compound & method & remark & result \\
\hline
BeO(11-20) [P6$_{3}$mc]/NaHF$_{2}$(01-12) [R-3m] interface & ML-r2SCAN+rVV10 with HSE06 band edges & - & conduction band offset of BeO with respect to NaHF$_{2}$ 2.87 eV \\
CuGaTe$_{2}$(103) [I-42d]/BaCu$_{2}$Se$_{2}$(001) [Pnma] interface & ML-r2SCAN+rVV10 with HSE06 band edges & - & conduction band offset of CuGaTe$_{2}$ with respect to BaCu$_{2}$Se$_{2}$ -0.21 eV \\
NaCl(110) [Fm-3m]/Ag$_{2}$O(110) [Pn-3m] interface & ML-r2SCAN+rVV10 with HSE06 band edges & - & conduction band offset of NaCl with respect to Ag$_{2}$O 2.98 eV \\
B$_{6}$P(10-11) [R-3m]/GaAs(110) [F-43m] interface & ML-r2SCAN+rVV10 with HSE06 band edges & - & conduction band offset of B$_{6}$P with respect to GaAs 0.87 eV \\
R-3c IrF3(10-14) on P-4m2 InGaP2(001) [zincblende (100)], fit 2 & ML-r2SCAN+rVV10 with HSE06 band edges & - & conduction band offset of IrF$_{3}$ with respect to InGaP$_{2}$ 1.23 eV \\
HgCdTe$_{2}$(100) [P-4m2] [zincblende (110)]/BaZrO$_{3}$(100) [Pm-3m] interface & ML-r2SCAN+rVV10 with HSE06 band edges & - & conduction band offset of HgCdTe$_{2}$ with respect to BaZrO$_{3}$ -1.96 eV \\
LaN(100) [Fm-3m]/NaHF$_{2}$(01-12) [R-3m] interface & ML-r2SCAN+rVV10 with HSE06 band edges & - & conduction band offset of LaN with respect to NaHF$_{2}$ -1.91 eV \\
BaTiO$_{3}$(110) [P4mm]/Zn$_{2}$SnO$_{4}$(001) [Imma] [spinel (100)] interface & ML-r2SCAN+rVV10 with HSE06 band edges & - & conduction band offset of BaTiO$_{3}$ with respect to Zn$_{2}$SnO$_{4}$ 0.04 eV \\
Ca$_{4}$As$_{2}$O(001) [I4/mmm]/KI(100) [Fm-3m] interface & ML-r2SCAN+rVV10 with HSE06 band edges & - & conduction band offset of Ca$_{4}$As$_{2}$O with respect to KI -0.42 eV \\
KNdS$_{2}$(0001) [R-3m]/Si(111) [Fd-3m] interface, fit 2 & ML-r2SCAN+rVV10 with HSE06 band edges & 4f levels left out & conduction band offset of KNdS$_{2}$ with respect to Si 2.06 eV \\
La$_{3}$TaO$_{7}$(001) [Cmcm]/Ba$_{2}$ZrS$_{4}$(001) [I4/mmm] interface & ML-r2SCAN+rVV10 with HSE06 band edges & - & conduction band offset of La$_{3}$TaO$_{7}$ with respect to Ba$_{2}$ZrS$_{4}$ 2.49 eV \\
LaN(100) [Fm-3m]/CaSnO$_{3}$(01-12) [R-3] interface & ML-r2SCAN+rVV10 with HSE06 band edges & - & conduction band offset of LaN with respect to CaSnO$_{3}$ -1.10 eV \\